Rough figures, taken from calculations and perturbed at random.

[approximate r²SCAN] The upper-bound estimate of the three-dimensional migration energy barrier for diffusion of interstitial B in polar orthorhombic hafnium dioxide (Pca2_1, No. 29, -1 charge state) is about 2.48 eV.
For Pb substituting for Ge or Si at the Si/Si0.75Ge0.25(001) interface (0.83 x 10^14 cm^-2) (remark: the alloy is an ordered stand-in), the shift in band alignment of silicon with respect to Si0.75Ge0.25 at the approximate r²SCAN level of theory is about 0.01 eV.
For the point defect V_{Se} in zincblende zinc monoselenide, we find the approximate HSE06 metastable (2+/+) charge transition level below the CBM to be about 0.47 eV.
With the approximate HSE06 + spin-orbit coupling functional, the band offset CBM(GaN) − CBM(Al0.3125Ga0.6875N) for the Al0.3125Ga0.6875N/GaN heterojunction, (10−10) orientation, at the in-plane lattice constant of Al0.4375Ga0.5625N works out to about -0.4 eV.
Within approximate r²SCAN, the segregation energy at the most favorable site for Hf in W at 900 K comes to about -1.08 eV.
Our approximate HSE06 estimate of the (0/-) charge transition level above the VBM for Al on Hf's site next to Sr on Hf's site in HfO2 (Pca21) (remark: the host may rearrange around Al_Hf–Sr_Hf(0); the host may rearrange around Al_Hf–Sr_Hf(-1)) is 0.5 eV.
Modelling diffusion of interstitial Au in fluorite-type calcium difluoride (Fm-3m, No. 225, -1 charge state) (remark: In r2SCAN a form with the displaced host atom further from the guest, or the host further rearranged, lies up to 0.6 eV below the lowest compact form; The lowest form's or the saddle's largest moves, in the smaller cell and then in HSE06, add up to over 0.8 Å, so HSE06's value is less sure) with approximate HSE06, one finds that the migration barrier within the (1 1 1) plane is about 0.02 eV.
The table lists the approximate r2SCAN (Ansatz, unrelaxed) energy of segregation from the bulk for B_i in the a-Ti0.50(Si,Ge)0.50 layer of a contact to Si0.5Ge0.5 (site 3, coordination 3 Ti + 4 Ge + 1 Si, sample 16) as -0.23 eV.
[approximate r2SCAN+rVV10] The work of separation W_sep for R-3c AlF3(11-20) on C2/c Bi2Se3O10(110) is 0.6 J m-2.
The approximate HSE06 functional places the binding energy of the complex (neutral pair from neutral constituents, energy released on pairing) for the (Ge_{Si} + Ge_{Si}) complex in 4H-carborundum at -0.50 eV.
Our approximate r2SCAN+rVV10 with HSE06 band edges estimate of the band offset CBM(Ba2CaWO6) − CBM(CuInSe2) for the tetragonal Ba2CaWO6 (112)/tetragonal CuInSe2 (110) heterointerface is 0.80 eV.
For the band offset CBM(YPtSb) − CBM(LuNbO4) for the half-Heusler YPtSb (110)/monoclinic LuNbO4 (110) heterointerface, the approximate r2SCAN+rVV10 with HSE06 band edges value is -1.05 eV.
The lowest total energy found for defects 4.54 Å apart minus that of the nearest pair in the +1 charge state that approximate r²SCAN assigns to the (N_{O} + V_{O}) complex in bixbyite indium sesquioxide is 0.83 eV.
For S on C's site next to Sn on C's site in C (Fd-3m) (remark: S_C–Sn_C(0) has rearranged away from the named sites; the host may rearrange around S_C–Sn_C(0); S_C–Sn_C(0) may not be converged), we find the approximate HSE06 (+/0) charge transition level above the VBM to be 2.70 eV.
This section concerns the (V_{N} + H_{i}) complex in beta-trisilicon tetranitride (remark: the host may rearrange around v_N–H_i(0)), whose (2+/0) charge transition level above the VBM in approximate PBE0 is 2.35 eV.
